Properties predicted by machine learning for materials that may not exist (not calculations).

With ML-DD-r2SCANH with spin-orbit coupling, we obtain for C₉GeSi₈ [P3m1] a predicted VBM–CBM gap of 3.0 eV. With ML-HSE, we obtain for BCl₄Na [I4̄2m] a predicted VBM–CBM gap of 7.1 eV.